Estimated by a model fitted to DFT

At the ML-predicted HSE06 level, interstitially diffusing Fe [0] in rutile TiO2 shows a long-range migration barrier of 0.65 eV.
According to ML-estimated r2SCAN, Cu_Al–V_Al pair in the -5 charge state in Al2O3 (space group R-3c) (corundum) has a migration barrier of 2.19 eV.
According to surrogate HSE06, Se on interstitial sites, q = -2 in β-Si3N4 has a migration energy of 0.18 eV.
According to estimated r2SCAN, substitutional Re on the C sublattice diffusing with a C vacancy carrying total charge 0 in C (space group Fd-3m) (diamond-cubic) has a migration enthalpy of 8.53 eV.